Neural-network predictions for materials that may not exist (not first-principles results)

With ML-r²SCAN+rVV10 with HSE06 band edges, we obtain for a K-for-Ba substitution (K_Ba) in HfBaS3 (Pnma) (in the growth environment that most promotes this defect) (remark: further charges may be stable) a formation energy with Fermi level in mid gap of 0.28 eV.